Machine-learning estimates, not calculations

estimated r²SCAN+rVV10 predicts that P6/mmm AlB2(0001) on Fm-3m Na2O(111) (remark: this method failed a lab check: work of separation) has an ideal work of separation of 0.59 J/m^2.
estimated r²SCAN+rVV10 predicts that CuPd(110)/spinel-structured MgGa2O4(001) (remark: this method failed a lab check: a work of adhesion's change between two substrates) has an ideal work of separation of 1.03 J/m^2.
estimated r²SCAN+rVV10 gives Fm-3m PtIn2(111) on P63/mmc La(0001) an ideal work of separation of 2.15 J/m^2.
estimated r²SCAN+rVV10 gives Im-3m W(110) on P63/mcm Hf5Ge3(10-10) an ideal work of separation of 5.23 J/m^2.
estimated r²SCAN+rVV10 predicts that Ir(111)/Sr-terminated orthorhombic perovskite-structured SrHfO3(101) (remark: this method failed a lab check: a work of adhesion's change between two substrates) has an ideal work of separation of 1.09 J/m^2.
estimated r²SCAN+rVV10 gives TiSe(10-10) [P63/mmc] on FeNi(001) [P4/mmm] an ideal work of separation of 2.8 J/m^2.
estimated r²SCAN+rVV10 gives YIr2(111) [Fd-3m] on CoGa(111) [Pm-3m] an ideal work of separation of 3.58 J/m^2.
estimated r²SCAN+rVV10 gives La(100) [Fm-3m] on NiSi(011) [Pnma] an ideal work of separation of 3.11 J/m^2.
estimated r²SCAN+rVV10 gives Pb(111) [Fm-3m] on ZnCl2(010) [Pna21] (remark: this method failed a lab check: work of separation) an ideal work of separation of 0.28 J/m^2.
estimated r²SCAN+rVV10 predicts that Cmcm VB(010) on F-43m ScNiSb(100) (remark: this method failed a lab check: work of separation) has an ideal work of separation of 3.19 J/m^2.
estimated r²SCAN+rVV10 predicts that Os(0001) on CaSnO3(001) (orthorhombic perovskite structure) (remark: this method failed a lab check: a work of adhesion's change between two substrates) has an ideal work of separation of 2.07 J/m^2.
estimated r²SCAN+rVV10 gives Ni(001)/K2NiF4-structured Sr2TiO4(001) (remark: this method failed a lab check: a work of adhesion's change between two substrates) an ideal work of separation of 1.19 J/m^2.
estimated r²SCAN+rVV10 predicts that Sc5Si3(10-10) [P63/mcm] on KNbO3(010) [Amm2] (remark: this method failed a lab check: work of separation) has an ideal work of separation of 2.34 J/m^2.
estimated r²SCAN+rVV10 gives ZrH2(101) [I4/mmm] on ScPd3(100) [Pm-3m] an ideal work of separation of 2.91 J/m^2.
estimated r²SCAN+rVV10 predicts that BiO2(111) [C2/c] on HfSe2(0001) [P-3m1] has an ideal work of separation of 0.29 J/m^2.
estimated r²SCAN+rVV10 gives Gd2BiO2(103) [I4/mmm] on ZrSi(010) [Cmcm] an ideal work of separation of 1.4 J/m^2.
estimated r²SCAN+rVV10 predicts that ThN(111) [Fm-3m] on Er(10-10) [P63/mmc] has an ideal work of separation of 3.05 J/m^2.
estimated r²SCAN+rVV10 gives TaB2(10-11) [P6/mmm] on YCu5(11-21) [P6/mmm] an ideal work of separation of 3.22 J/m^2.
estimated r²SCAN+rVV10 predicts that Cu3Al(021) [Pmmn] on Au(110) [Fm-3m] has an ideal work of separation of 3.12 J/m^2.
estimated r²SCAN+rVV10 gives MnPt(101) [P4/mmm] on ThTe(110) [Pm-3m] an ideal work of separation of 2.48 J/m^2.
estimated r²SCAN+rVV10 gives W5Si3(101) [I4/mcm] on Nb2GaC(0001) [P63/mmc] an ideal work of separation of 4.95 J/m^2.
estimated r²SCAN+rVV10 predicts that Th3P4(110) [I-43d] on Cu2CdSiTe4(110) [I-42m] has an ideal work of separation of 1.45 J/m^2.
estimated r²SCAN+rVV10 predicts that Tc(0001) [P63/mmc] on Co2B(101) [I4/mcm] has an ideal work of separation of 5.15 J/m^2.
estimated r²SCAN+rVV10 predicts that ZrGe(001) [Pnma] on ZrRu(100) [Pm-3m] has an ideal work of separation of 3.85 J/m^2.
estimated r²SCAN+rVV10 gives TiTc(100) [Pm-3m] on YB2(10-11) [P6/mmm] an ideal work of separation of 4.36 J/m^2.
estimated r²SCAN+rVV10 gives Pm-3n V3Sb(100) on Fd-3m Ge(111) (remark: this method failed a lab check: work of separation) an ideal work of separation of 2.82 J/m^2.
estimated r²SCAN+rVV10 predicts that NbB2(10-11) [P6/mmm] on ZnTe(110) [F-43m] (remark: this method failed a lab check: work of separation) has an ideal work of separation of 0.91 J/m^2.
estimated r²SCAN+rVV10 predicts that BaAg2(112) [Imma] on Ag(100) [Fm-3m] has an ideal work of separation of 1.67 J/m^2.
estimated r²SCAN+rVV10 predicts that Nb3Si2(110) [P4/mbm] on GaSe(0001) [P-6m2] (remark: this method failed a lab check: work of separation) has an ideal work of separation of 1.21 J/m^2.
estimated r²SCAN+rVV10 predicts that CeO2(111) [Fm-3m] on Li2ZrF6(10-11) [P-31m] has an ideal work of separation of 0.73 J/m^2.
estimated r²SCAN+rVV10 predicts that NaLuS2(10-14) [R-3m] on Ga2Se3(010) [Cc] has an ideal work of separation of 0.65 J/m^2.
estimated r²SCAN+rVV10 gives Au(100) [Fm-3m] on Ba2TiO4(010) [P21/c] (remark: this method failed a lab check: work of separation) an ideal work of separation of 0.69 J/m^2.